In4CdTe4Se (R3m, no. 160)
functional: ML-vdW-DF-cx
estimated band gap: 0.08 eV

amorphous Ge34As18Ga9Te30S9
functional: ML-r2SCAN+D3
remark: a learned potential made the glass
energy of formation per atom: -0.04 eV per atom

Bi2Se3 (R-3m), Bi migration by the vacancy mechanism, charge: 3, path: the easiest
functional: ML-r2SCAN+rVV10 on a learned potential's paths
E_m: 1.29 eV

PtK2O3 (Cm, no. 8), temperature: 300
functional: ML-r2SCAN
mean κ_lat at 300 K with no phonon–isotope scattering (r2SCAN phonon BTE): 3.7 W m-1 K-1

GdB6/AlN(0001) interface
functional: ML-r2SCAN with HSE06 band edges
remark: this method failed a lab check; 4f levels left out
n-type Schottky barrier: 1.78 eV

Nb2CuCaO7 (P2_1/c, no. 14), neutral missing Cu atom (v(Cu)), Cu-rich
functional: ML-r2SCAN
defect formation energy: 3.05 eV

film of crystalline Mo3Ti on a-Al2O3
functional: ML-r2SCAN
remark: a learned potential made the glass; this method failed a lab check
EWF: 4.15 eV

Fe11Ga13O32 (P-1)
functional: ML-PBEsol+U
total (electronic + ionic) dielectric constant: 14.7

Nb3Fe25Ni5Ag8 (Amm2), (100) surface
functional: ML-r2SCAN
O adsorption energy (r2SCAN): -0.86 eV

Cd(0001)/1L-PtS2 junction
functional: ML-r2SCAN+rVV10
ideal work of separation (unrelaxed): 0.58 J m-2

Pd9NbZr2 (P4/mmm, no. 123), (111)-oriented surface
functional: ML-r2SCAN
workfunction: 4.48 eV

ordered Ga2.5Al7.5O13 (R-3m, no. 166), Ga vacancy migration, ion charge: 2, path: the easiest
functional: ML-r2SCAN on a learned potential's paths
E_m: 1.24 eV

YGaO3/BiInO3 heterojunction, (001) orientation, at the in-plane lattice constant of SrTiO3
functional: an ML model of a dielectric-dependent hybrid+SOC
remark: this method failed a lab check
barrier height for electrons going from the first layer to the second layer: -1.33 eV

Bi solute in Ni at 900 K
functional: ML-r2SCAN
GB segregation free energy: -1.13 eV

SiO2/HfO2 (amorphous, oxide dipole layer with In/Lu = 50/50, In + Lu dose: 10.9×10¹⁴ atoms/cm²)
functional: ML-r2SCAN
remark: a learned potential made the glass; this method failed a lab check; the HfO2 is largely crystalline
ΔV_th: -0.171 V

In7Sb2Te3As8 (P4/mmm, no. 123)
functional: ML-r2SCAN+rVV10
bulk modulus B_0: 56 GPa